ML-r2SCAN with HSE06 band edges predicts that a $\mathrm{Hf_{Ra}}$ center in CaRa$_2$O$_3$ (Immm) (remark: further charges may be stable) has a trap level E$_t$ − E$_v$ (0/−) of 3.59 eV. ML-r2SCAN, quasi-harmonic to first order predicts that Ag$_{13}$TePt$_7$Rh$_7$O$_{40}$ (Imma) has an average linear CTE at room temperature (r2SCAN) of 6.6 ×10⁻⁶ K⁻¹. ML-r2SCAN+rVV10 predicts that amorphous IGTO (Ga:Sn:In = 45:34:21) (remark: a learned potential made the glass) has an elastic modulus (E) of 123 GPa. ML-r2SCAN gives the Ta$_3$B$_4$/AlN(0001) interface an interface energy per unit area of 2.70 J/m².